Output of a DFT surrogate for known or invented materials.

compound & space group & case & functional & result \\
\hline
TlCu3In6SiTe13 & #1 & - & ML-r2SCAN+rVV10 & directionally averaged lattice thermal conductivity κl at 300 K for a monoisotopic composition (Peierls–Boltzmann equation, r2SCAN) 0.42 W m-1 K-1 \\
CaLaAl3O7 & P21 & at 300 K & ML-r²SCAN & lattice thermal conductivity without isotope scattering 1.90 W m-1 K-1 \\